Values estimated by a neural network for possibly hypothetical materials (not calculations)

When the point defect P_{i} in orthorhombic Be2CdSe3 [Fdd2, orthorhombic] is calculated with an ML model of the study of a defect (r2SCAN, against HSE06's band edges) (remark: further charges may be stable), the defect formation energy E_f (EF at midgap, most favorable chemical potentials) is 3.10 eV. When the point defect H_{i} in hexagonal AsGa [P6_3mc, hexagonal] is calculated with an ML model of the study of a defect (r2SCAN, against HSE06's band edges) (remark: further charges may be stable), the defect formation energy E_f (EF at midgap, most favorable chemical potentials) is 2.18 eV. We ran an ML model of the study of a defect (r2SCAN, against HSE06's band edges) on the point defect S_{i} in monoclinic magnesium molybdate [C2/m, monoclinic] (remark: further charges may be stable) and found that its defect formation energy E_f (EF at midgap, most favorable chemical potentials) is 3.13 eV. We ran ML-r2SCAN+rVV10 with HSE06 band edges on the point defect Pd_{Cd} in tetragonal CdSe2Zn [I-42d, tetragonal] (at the chemical potential limit most favorable to the defect) (remark: further charges may be stable) and found that its ΔHf (EF = E_VBM + Eg/2) is 1.24 eV. When interstitial H in In3Ga5O12 [Ia-3d] is calculated with an ML model of the study of a defect (r2SCAN, against HSE06's band edges) (remark: further charges may be stable), the defect formation energy E_f (EF at midgap, most favorable chemical potentials) is -0.35 eV. When the point defect Ga_{Sc} in orthorhombic AgGaS5Sc2 [Cmc2_1, orthorhombic] (at the chemical potential limit most favorable to the defect) is calculated with ML-r2SCAN with HSE06 band edges (remark: further charges may be stable), the ΔHf (EF = E_VBM + Eg/2) is 0.77 eV. We ran ML-r2SCAN with HSE06 band edges on Ga vacancy in Ga2Te3 [I41md] (in the growth that favours it most) (remark: further charges may be stable) and found that its ΔHf (EF = E_VBM + Eg/2) is 0.91 eV. When the point defect Al_{Mg} in monoclinic MgO8Zn7 [Cm, monoclinic] (at the chemical potential limit most favorable to the defect) is calculated with ML-r2SCAN with HSE06 band edges (remark: further charges may be stable), the ΔHf (EF = E_VBM + Eg/2) is -1.13 eV. When the point defect Ca_{Sr} in trigonal Ca4S5Sr [P3_1, trigonal] (at the chemical potential limit most favorable to the defect) is calculated with ML-r2SCAN+rVV10 with HSE06 band edges (remark: further charges may be stable), the ΔHf (EF = E_VBM + Eg/2) is -0.12 eV. When the point defect O_{i} in cubic cadmium aluminate [I-43m, cubic] (at the chemical potential limit most favorable to the defect) is calculated with ML-r2SCAN with HSE06 band edges (remark: further charges may be stable), the ΔHf (EF = E_VBM + Eg/2) is 2.96 eV. When interstitial As in Na5SiAs3 [P21/c] (in the growth that favours it most) is calculated with ML-r2SCAN+rVV10 with HSE06 band edges (remark: further charges may be stable), the ΔHf (EF = E_VBM + Eg/2) is 1.34 eV. When the point defect O_{Br} in monoclinic C5H4NBr3 [C2/m, monoclinic] (at the chemical potential limit most favorable to the defect) is calculated with ML-r2SCAN+rVV10 with HSE06 band edges (remark: further charges may be stable), the ΔHf (EF = E_VBM + Eg/2) is 1.34 eV. When the point defect V_{Zr} in monoclinic I3NO4Y2Zr2 [P2_1/m, monoclinic] (at the chemical potential limit most favorable to the defect) is calculated with ML-r2SCAN with HSE06 band edges (remark: further charges may be stable), the ΔHf (EF = E_VBM + Eg/2) is 5.46 eV. When interstitial H in AuAlTe2 [I-42d] is calculated with an ML model of the study of a defect (r2SCAN, against HSE06's band edges) (remark: further charges may be stable), the defect formation energy E_f (EF at midgap, most favorable chemical potentials) is 1.58 eV. When the point defect Au_{Si} in cubic silicon carbide [F-43m, cubic] is calculated with an ML model of the study of a defect (r2SCAN, against HSE06's band edges) (remark: further charges may be stable), the defect formation energy E_f (EF at midgap, most favorable chemical potentials) is 6.19 eV. When the point defect P_{Se} in orthorhombic Se2TeY2 [Immm, orthorhombic] (at the chemical potential limit most favorable to the defect) is calculated with ML-r2SCAN+rVV10 with HSE06 band edges (remark: further charges may be stable), the ΔHf (EF = E_VBM + Eg/2) is 0.94 eV. We ran ML-r2SCAN with HSE06 band edges on Gd on In's site in In6TeO12 [R-3] (in the growth that favours it most) (remark: further charges may be stable) and found that its ΔHf (EF = E_VBM + Eg/2) is 0.13 eV. When the point defect O_{i} in monoclinic NaO8Ta3 [C2/c, monoclinic] (at the chemical potential limit most favorable to the defect) is calculated with ML-r2SCAN with HSE06 band edges (remark: further charges may be stable), the ΔHf (EF = E_VBM + Eg/2) is 2.69 eV. We ran an ML model of the study of a defect (r2SCAN, against HSE06's band edges) on the point defect Ca_{K} in orthorhombic As4K7Ta [Pmn2_1, orthorhombic] (remark: further charges may be stable) and found that its defect formation energy E_f (EF at midgap, most favorable chemical potentials) is 0.36 eV. When the point defect Pt_{Cu} in monoclinic Al2Cu2S3Se [C2, monoclinic] (at the chemical potential limit most favorable to the defect) is calculated with ML-r2SCAN with HSE06 band edges (remark: further charges may be stable), the ΔHf (EF = E_VBM + Eg/2) is 2.03 eV. When the point defect Al_{Zn} in tetragonal As4Ge2MgZn [I-4, tetragonal] (at the chemical potential limit most favorable to the defect) is calculated with ML-r2SCAN+rVV10 with HSE06 band edges (remark: further charges may be stable), the ΔHf (EF = E_VBM + Eg/2) is 0.25 eV. We ran ML-r2SCAN+rVV10 with HSE06 band edges on the point defect V_{P} in tetragonal GeKLiP4Zn [I-4, tetragonal] (at the chemical potential limit most favorable to the defect) (remark: further charges may be stable) and found that its ΔHf (EF = E_VBM + Eg/2) is 1.60 eV. When the point defect H_{i} in tetragonal Ag2AlInTe4 [I-4, tetragonal] (at the chemical potential limit most favorable to the defect) is calculated with ML-r2SCAN+rVV10 with HSE06 band edges (remark: further charges may be stable), the ΔHf (EF = E_VBM + Eg/2) is 1.80 eV. We ran ML-r2SCAN with HSE06 band edges on the point defect Tb_{Nb} in monoclinic terbium niobate [C2/c, monoclinic] (at the chemical potential limit most favorable to the defect) (remark: further charges may be stable) and found that its ΔHf (EF = E_VBM + Eg/2) is 0.23 eV. We ran ML-r2SCAN with HSE06 band edges on the point defect Sb_{i} in triclinic Mo2O10Rb2S [P1, triclinic] (at the chemical potential limit most favorable to the defect) (remark: further charges may be stable) and found that its ΔHf (EF = E_VBM + Eg/2) is 1.67 eV. When the point defect N_{Si} in zinc silicate-II is calculated with an ML model of the study of a defect (r2SCAN, against HSE06's band edges) (remark: further charges may be stable), the defect formation energy E_f (EF at midgap, most favorable chemical potentials) is 6.59 eV. When interstitial Li in AlS [R3m] is calculated with an ML model of the study of a defect (r2SCAN+rVV10, against HSE06's band edges) (remark: further charges may be stable), the defect formation energy E_f (EF at midgap, most favorable chemical potentials) is 0.10 eV. When Zn on Ga's site in InZn2GaS4 [P-1] (in the growth that favours it most) is calculated with ML-r2SCAN with HSE06 band edges (remark: further charges may be stable), the ΔHf (EF = E_VBM + Eg/2) is 0.11 eV. We ran an ML model of the study of a defect (r2SCAN+rVV10, against HSE06's band edges) on Li on Sn's site in Zn2Sn2Sb3As [C2] (remark: further charges may be stable) and found that its defect formation energy E_f (EF at midgap, most favorable chemical potentials) is 1.04 eV. When the point defect Si_{B} in orthorhombic BCaGaO4 [Ccc2, orthorhombic] (at the chemical potential limit most favorable to the defect) is calculated with ML-r2SCAN with HSE06 band edges (remark: further charges may be stable), the ΔHf (EF = E_VBM + Eg/2) is 0.42 eV. We ran an ML model of the study of a defect (r2SCAN, against HSE06's band edges) on interstitial H in Ti3Be4GeN8 [C2/c] (remark: further charges may be stable) and found that its defect formation energy E_f (EF at midgap, most favorable chemical potentials) is 0.63 eV. We ran ML-r2SCAN+rVV10 with HSE06 band edges on the point defect N_{S} in trigonal Cu2GeS4Sr [P3_121, trigonal] (at the chemical potential limit most favorable to the defect) (remark: further charges may be stable) and found that its ΔHf (EF = E_VBM + Eg/2) is 2.27 eV.